Machine-learning estimates, not calculations

diamond, magnesium in place of one carbon atom next to an iron interstitial; ML-estimated HSE06; neutral-state association energy 5.96 eV
HfZrO4 [Pc], first-neighbour pair formed by a single C atom replacing Hf and an extra H atom between lattice sites, an ordered alloy; ML-estimated HSE06; complex binding energy with E_F at mid-gap 1.35 eV